Estimated by a model fitted to DFT

Cmcm Pd3Te2(110) on Pmn21 Ag3PSe4(010); ML-r²SCAN+rVV10 (remark: this method failed a lab check: work of separation); work of separation W_sep 0.83 J m-2
C2/m TaAs2(10-1) on R-3c Cr2O3(0001); ML-r²SCAN+rVV10 (remark: this method failed a lab check: work of separation); work of separation W_sep 0.83 J m-2
P63/mmc Zr2InN(0001) on P-3m1 Sb2Te(0001); ML-r²SCAN+rVV10; work of separation W_sep 2.13 J m-2
Cccm SrGa2Te4(010) on Fm-3m CaF2(111); ML-r²SCAN+rVV10; work of separation W_sep 0.31 J m-2
Po(100) (Pm-3m) deposited on NaBr(100) (Fm-3m); ML-r²SCAN+rVV10 (remark: this method failed a lab check: work of separation); work of separation W_sep 0.28 J m-2
RbF(100) (Fm-3m) deposited on InGaP2(100) (P-4m2) [zincblende (110)]; ML-r²SCAN+rVV10; work of separation W_sep 0.41 J m-2
Ti2GaN(0001) (P6_3/mmc) deposited on ZnS(111)B (F-43m); ML-r²SCAN+rVV10 (remark: this method failed a lab check: work of separation); work of separation W_sep 3.22 J m-2
Pm-3n Mo3Si(110) on Fd-3m ZnAl2S4(110); ML-r²SCAN+rVV10 (remark: this method failed a lab check: work of separation); work of separation W_sep 2.54 J m-2
I4/mmm La2BiO2(101) on Fm-3m Ag(100); ML-r²SCAN+rVV10; work of separation W_sep 1.21 J m-2
Mg(0001) (P6_3/mmc) deposited on Ir4Si5(100) (P2_1/m); ML-r²SCAN+rVV10; work of separation W_sep 2.09 J m-2
LaCuO3(11-20) (R-3c) deposited on ZrW2(110) (Fd-3m); ML-r²SCAN+rVV10; work of separation W_sep 5.68 J m-2
Fddd TiGe2(001) on Fm-3m Cu(110); ML-r²SCAN+rVV10; work of separation W_sep 2.64 J m-2
PtAl(100) (P2_13) deposited on KCl(100) (Fm-3m); ML-r²SCAN+rVV10 (remark: this method failed a lab check: work of separation); work of separation W_sep 0.39 J m-2
P63/mmc Lu(10-10) on P4/mmm TiAl(101); ML-r²SCAN+rVV10; work of separation W_sep 2.93 J m-2
V3Ge(111) (Pm-3n) deposited on NaErS2(0001) (R-3m); ML-r²SCAN+rVV10 (remark: this method failed a lab check: work of separation); work of separation W_sep 1.27 J m-2
Ag(001) on Si3N4(10−10) (β-silicon nitride type); ML-r²SCAN+rVV10 (remark: this method failed its lab check); work of separation W_sep 0.87 J m-2
F-43m NbRuSb(110) on Fm-3m LiI(100); ML-r²SCAN+rVV10; work of separation W_sep 0.77 J m-2
CaZn2P2(0001) (P-3m1) deposited on PbI2(0001) (P6_3mc); ML-r²SCAN+rVV10; work of separation W_sep 0.22 J m-2
Pm-3m NdCd(111) on R-3 La4Ti3O12(0001); ML-r²SCAN+rVV10 (remark: this method failed a lab check: work of separation); work of separation W_sep 2 J m-2
P63/mmc V2AlC(10-10) on Ibam Ba2ZnBi2(110); ML-r²SCAN+rVV10 (remark: this method failed a lab check: work of separation); work of separation W_sep 0.94 J m-2
Fm-3m Ca(110) on Fm-3m Li2S(110); ML-r²SCAN+rVV10 (remark: this method failed a lab check: work of separation); work of separation W_sep 0.83 J m-2
LaSe(100) (Fm-3m) deposited on Cr3C2(001) (Pnma); ML-r²SCAN+rVV10; work of separation W_sep 2.06 J m-2
Sc3InN(110) (Pm-3m) deposited on Mo3Ga(110) (Pm-3n); ML-r²SCAN+rVV10; work of separation W_sep 3.6 J m-2
P4/mbm Hf3Ge2(110) on Pnma NiSi(111); ML-r²SCAN+rVV10; work of separation W_sep 4.11 J m-2
NdGaO3(001) (Pnma) deposited on Ga2Te5(101) (I4/m); ML-r²SCAN+rVV10; work of separation W_sep 0.97 J m-2
I4/mmm In(001) on I41md TaP(001); ML-r²SCAN+rVV10; work of separation W_sep 3.28 J m-2
I4/mmm NbPd3(001) on Pm-3m Mg3NF3(100); ML-r²SCAN+rVV10 (remark: this method failed a lab check: work of separation); work of separation W_sep 1.84 J m-2
Mn3Ga(001) (I4/mmm) deposited on TmTl(111) (Pm-3m); ML-r²SCAN+rVV10; work of separation W_sep 2.33 J m-2
TaIrTe4(001) (Pmn2_1) deposited on LaCu2(10-10) (P6/mmm); ML-r²SCAN+rVV10; work of separation W_sep 1.33 J m-2
Cr(111) (Im-3m) deposited on Pb(110) (Fm-3m); ML-r²SCAN+rVV10; work of separation W_sep 2.4 J m-2
Na(100) (Im-3m) deposited on ScRh3(110) (Pm-3m); ML-r²SCAN+rVV10; work of separation W_sep 1.58 J m-2
Bi2Te2Se(0001) (R-3m) deposited on HfO2(101) (P4_2/nmc); ML-r²SCAN+rVV10; work of separation W_sep 0.3 J m-2